Surrogate-model predictions

formula & functional & remark & result \\
\hline
Bi(0001) on a CaZrO$_{3}$(001) (orthorhombic perovskite type) substrate & ML-estimated r²SCAN+rVV10 & this method failed a lab check: a work of adhesion's change between two substrates & ideal work of separation (W$_{sep}$) 0.37 J/m² \\
Ag$_{2}$O$_{3}$(110)/Bi$_{2}$O$_{3}$(10-1) & ML-estimated r²SCAN+rVV10 & - & separation work 1.25 J/m² \\
AuI(001)/ZnSnSb$_{2}$(100) & ML-estimated r²SCAN+rVV10 & - & separation work 0.34 J/m² \\
TaNi$_{3}$(100)/NbB(010) & ML-estimated r²SCAN+rVV10 & - & separation work 4.67 J/m² \\
Fm-3m LuS(100) on Pm-3m YbIn(100) & ML-estimated r²SCAN+rVV10 & - & separation work 1.47 J/m² \\
Hf(0001)/TiRu(110) & ML-estimated r²SCAN+rVV10 & - & separation work 4.72 J/m² \\
Ag(111)/SiO$_{2}$(100) [I-42d] & ML-estimated r²SCAN+rVV10 & this method failed a lab check: work of separation & separation work 1.42 J/m² \\
I4/mcm CuAl2(110) on P63/mmc AuSn(0001) & ML-estimated r²SCAN+rVV10 & - & separation work 2.56 J/m² \\
Cmcm BaZnOS(011) on P63mc CdBr2(0001) [4H polytype] & ML-estimated r²SCAN+rVV10 & - & separation work 0.33 J/m² \\
Mo$_{3}$B$_{2}$(100)/CaAg(001) & ML-estimated r²SCAN+rVV10 & - & separation work 2.4 J/m² \\
Ni(111)/SrAgP(0001) & ML-estimated r²SCAN+rVV10 & this method failed a lab check: work of separation & separation work 2.31 J/m² \\
Na$_{2}$HgO$_{2}$(001)/ScPdSb(100) & ML-estimated r²SCAN+rVV10 & - & separation work 0.62 J/m² \\
Co$_{2}$MnGe(100)/RuO$_{2}$(110) & ML-estimated r²SCAN+rVV10 & - & separation work 3.29 J/m² \\
YGe$_{3}$(010)/CaIn$_{2}$P$_{2}$(10-12) & ML-estimated r²SCAN+rVV10 & this method failed a lab check: work of separation & separation work 1.87 J/m² \\
P63/mmc Ti2AlC(0001) on Pnma HfSi(210) & ML-estimated r²SCAN+rVV10 & - & separation work 3.74 J/m² \\
Pm-3m ScRh3(100) on I4/mmm Ca4Sb2O(001) & ML-estimated r²SCAN+rVV10 & this method failed a lab check: work of separation & separation work 1.91 J/m² \\